formula & space group & method & mean imaginary dielectric constant ε₂ due to interband transitions at wavelengths of 800 to 2500 nm \\
\hline
titanium(III) sulfide (Ti2S3) & P-31c & ML-DFT (r2SCAN) & 20.3 \\